TaSiAs [P4/nmm], (001) facet; ML-DFT (r2SCAN); oxygen adsorption energy calculated with the r²SCAN functional: 1.32 eV
Sr3Cr2WO9 [P63/mmc], (11-20) surface; ML-RPBE; ΔE_OH* (RPBE): -0.69 eV
LiMgFeTe2BiO8 [C2/m], (001) facet; an ML model of the study of adsorption in HSE06 (starting from r2SCAN's structures); Ead of H using HSE06: 0.18 eV
Cu2SnO5 [P2/c], (010) surface; an ML model of the study of adsorption in HSE06 (starting from r2SCAN+rVV10's structures); energy of adsorption of CO from the Heyd–Scuseria–Ernzerhof (HSE06) functional: -0.96 eV
ZrFe2Al5 [Cmme], (001) facet; ML-RPBE; DFT (RPBE) adsorption energy for O*: -1.61 eV
ordered Hf0.25Zr0.75As [P3m1], (01-11) facet; an ML model of the study of adsorption in HSE06+D4 (starting from r2SCAN's structures); HSE06-D4 Ead of Cl: -2.77 eV
HfTa3N4 [Pm-3m], (111) facet; an ML model of the study of adsorption in HSE06+D4 (starting from r2SCAN's structures); HSE06-D4 Ead of H: -1.01 eV
Fe3Ga [I4/mmm], (114) facet; ML-RPBE; DFT (RPBE) adsorption energy for N*: -0.46 eV
ordered Ti3Zn3.5Cd0.5Ni6O16 [P6_3mc], (10-10) facet; an ML model of the study of adsorption in HSE06+D4 (starting from r2SCAN's structures); HSE06-D4 Ead of H: -0.60 eV
AuZn2Bi [P6_3/mmc], (10-12) facet; an ML model of the study of adsorption in HSE06+D4 (starting from r2SCAN's structures); adsorption energy E_ads of CO calculated using HSE06 with the D4 dispersion correction: -0.44 eV
Ti4C3N [C2], (201) facet; ML-DFT (r2SCAN); oxygen adsorption energy calculated with the r²SCAN functional: -0.06 eV
V3AlB8 [P-6m2], (10-10) facet; ML-RPBE; ΔE_CO* (RPBE): -1.39 eV
TaBeB [P-6m2], (0001) facet; ML-DFT (r2SCAN); nitrogen adsorption energy calculated with the r²SCAN functional: -2.68 eV
Ti3Ru [P4/mmm], (110) facet; an ML model of the study of adsorption in HSE06 (starting from r2SCAN's structures); Ead of O using HSE06: -3.28 eV
HfGeO4 [I4_1/amd], (100) facet; an ML model of the study of adsorption in HSE06 (starting from r2SCAN+rVV10's structures); Ead of H using HSE06: 0.79 eV
Mg7Ag12Ga [R3m], (10-10) surface; ML-DFT (r2SCAN); ΔE_ads(NH3) at the r²SCAN level: -0.92 eV
Ra2LuRuO6 [Fm-3m], (100) facet; ML-RPBE; ΔE_CH3* (RPBE): 0.61 eV
Ga2Hf5N3 [R-3m], (01-12) surface; ML-RPBE; DFT (RPBE) adsorption energy for H*: -0.55 eV
PdSO4 [Cc], (010) surface; ML-DFT (r2SCAN); hydrogen adsorption energy calculated with the r²SCAN functional: -0.83 eV
Rh3Te2 [Cmcm], (110) facet; an ML model of the study of adsorption in HSE06+D4 (starting from r2SCAN's structures); HSE06-D4 Ead of H: -0.62 eV
Sr2Ta6MnAg8Bi4 [R-3m], (01-15) facet; ML-DFT (r2SCAN); sulfur adsorption energy calculated with the r²SCAN functional: -2.76 eV
Ta2N3 [Pnma], (100) facet; ML-DFT (r2SCAN); hydrogen adsorption energy calculated with the r²SCAN functional: -1.10 eV
FeGaGe2 [Cmmm], (010) facet; ML-DFT (r2SCAN); fluorine adsorption energy calculated with the r²SCAN functional: -0.84 eV
Sr6N3H2I [P-3m1], (01-11) surface; ML-RPBE; DFT (RPBE) adsorption energy for H*: -0.47 eV
CaTh4N4 [P2/m], (111) surface; an ML model of the study of adsorption in HSE06+D4 (starting from r2SCAN's structures); HSE06-D4 Ead of O: -3.12 eV
ordered Zr0.5Hf0.5O2 [P2_12_12], (001) facet; ML-RPBE; DFT (RPBE) adsorption energy for H*: 0.89 eV
Hf5Sn3N [P6_3/mcm], (10-12) facet; an ML model of the study of adsorption in HSE06+D4 (starting from r2SCAN's structures); HSE06-D4 Ead of H: -1.37 eV
Y2SnTe [R-3m], (11-20) facet; an ML model of the study of adsorption in HSE06 (starting from r2SCAN's structures); Ead of F using HSE06: -2.03 eV
Co4IrRh4 [I4/mmm], (101) surface; ML-RPBE; ΔE_CO* (RPBE): -1.79 eV
Sr2NiRhGa4 [Amm2], (011) facet; ML-DFT (r2SCAN); carbon adsorption energy calculated with the r²SCAN functional: 2.71 eV
Ni3Ir2Pd4AgAs [P3m1], (0001) facet; ML-DFT (r2SCAN); ΔE_ads(CO) at the r²SCAN level: -1.14 eV
Hf4ScTi [Amm2], (031) facet; ML-RPBE; DFT (RPBE) adsorption energy for O*: -3.38 eV